Estimated by a model fitted to DFT

compound & symmetry & case & theory & binding energy (energy cost of separating the pair) for Fermi level at the host's own trapped hole's level [eV] \\
\hline
HfO$_{2}$ & Pca2$_{1}$ & pair made of a lutetium atom occupying a hafnium lattice site and a strontium atom occupying a hafnium lattice site (LuHf–SrHf) & ML-predicted HSE06 hybrid DFT & 0.01 \\